Machine-learning estimates, not calculations

V₃Ge(110) (Pm-3n) on Co₂Si(100) (Pnma) by surrogate r2SCAN+rVV10 => work of separation 5.9 J/m²
LaS(100) (Fm-3m) on LuIr₂(110) (Fd-3m) by surrogate r2SCAN+rVV10 => work of separation 2.5 J/m²
PtSn(10-10) (P6₃/mmc) on Ta₂Se₃(10-1) (P2₁/m) by surrogate r2SCAN+rVV10 => work of separation 0.7 J/m²
R3c BiFeO3(11-20) on P63/mmc WSe2(0001) by surrogate r2SCAN+rVV10 => work of separation 0.4 J/m²